Surrogate-model predictions (not first-principles results):

[ML-r²SCAN] ZrMgAg [#189]: predicted band gap = 0.00 eV
[ML-r2SCAN+rVV10] Ba2ZnCuAu2 [#13]: rigidity modulus = 13.2 GPa
[ML-r²SCAN] ScMnSn5Pd6Au3 [#164]: K0 = 119 GPa
[ML-r²SCAN] AgPd3O4 [#223], (321) facet: surface energy γ = 1.28 J m-2
[an ML model of the study of a defect (r2SCAN+rVV10, against HSE06's band edges, with one trapped carrier's self-interaction removed)] Al2Si4O11 [#2], Na_i (remark: further charges may be stable): defect formation energy (DFE) with EF at the center of the band gap, under defect-favoring growth conditions = -0.06 eV
[ML-RPBE] SiReO4 [#65], (201) facet: RPBE ΔE_ads(*O) = 0.45 eV
[ML-r²SCAN] amorphous 35.7Al2O3·30WO3·27.1ZrO2·7.1Na2O (remark: a learned potential made the glass): εs = 10.9
[ML-r²SCAN] C6H4N4S [#60], (023) facet, from the bulk band edges: ionization potential = 5.85 eV
[ML-r2SCAN+rVV10] a-(TiO2)0.51(HfO2)0.25(SiO2)0.24 (remark: a learned potential made the glass): mass density (ρ) = 4.88 g cm⁻³
[ML-r²SCAN] amorphous SiO2/HfO2 with a mixed-oxide dipole layer (50% Ba, 50% Sr, 10.9×10¹⁴ cations/cm²) (remark: a learned potential made the glass; this method failed a lab check; the HfO2 is largely crystalline): ΔVth = -1.289 V
[ML-r²SCAN] Ni5Ga3 [#71], (013) facet: workfunction = 4.76 eV
[ML-r2SCAN+rVV10] WMoSe2S2 [#31]: K0 = 55 GPa
[ML-r²SCAN] TiFeRhGa [#216], (100) facet: workfunction = 3.83 eV
[ML-HSE06 + SOC] InxAl1−xSb (x = 0.1875)/GaP on In0.5Ga0.5As(001) (remark: this method failed a lab check): band offset VBM(first layer) − VBM(second layer) = 0.63 eV
[ML-r2SCAN+rVV10 with HSE06 band edges] Sb2Te3 monolayer in contact with NbSe2 (remark: this method failed a lab check): φBn = 0.55 eV
[ML-r2SCAN+U] Na6SrTi8O20 [R-3]: K0 = 108 GPa
[ML-r²SCAN] Ge2ZrO6 [P-3m1], (0001) surface: ionization potential = 8.68 eV
[ML-r²SCAN] BaLi4CaY2S7 [#11]: predicted band gap = 2.40 eV
[ML-r²SCAN] Zr5CSb3 [P63/mcm], (11-20) surface: workfunction = 4.12 eV
[ML-r²SCAN] Ca4Ni3Fe [Pmm2]: electron-phonon resistivity at 300 K = 32.5 μΩ-cm
[ML-r2SCAN+rVV10] amorphous 73.4SnO2·13Ga2O3·13.6WO3 (remark: a learned potential made the glass): tensile modulus = 116 GPa
[ML-r2SCAN+rVV10] LaYGaGeTe5 [#146]: effective mass of holes = 0.97 m0
[ML-r²SCAN] Ag4AuZn4 [#139]: plasma frequency ωp = 8.17 eV
[ML-r²SCAN] Y2RuGa2 [C2/m]: electron-phonon resistivity at 300 K = 86 μΩ-cm
[ML-r²SCAN] PtSn2/BAs (001) stack: interfacial energy = 0.73 J m-2
[ML-r2SCAN+rVV10 with HSE06 band edges] Ba3BeS4 [I-42m], Sb on Be's site, in the growth that favours it most (remark: further charges may be stable): defect formation energy with EF halfway between the VBM and CBM = 0.90 eV
[ML-r2SCAN+rVV10] a-Hf0.89Al0.07Si0.04O1.711N0.169 (remark: a learned potential made the glass): tensile modulus = 153 GPa
[ML-r2SCAN+rVV10 with HSE06 band edges] Mo (110) on LiYF4 (101): φBn = 3.72 eV
[ML-r²SCAN] Zr2Ge3PtO12 [#36], V_O⁰, O-rich: energy of formation = 2.79 eV
[ML-r2SCAN+U+rVV10] CsAgMnBr4 [P21/m]: effective mass of holes = 1.95 m0
[ML-r2SCAN+rVV10 with HSE06 band edges] Cd2SnGeAs4 [#82], V_Cd, growth conditions giving the lowest defect formation energy (remark: further charges may be stable): defect formation energy with EF halfway between the VBM and CBM = 1.72 eV
[ML-r²SCAN] Sr4RuAg2In [#166]: predicted band gap = 0.00 eV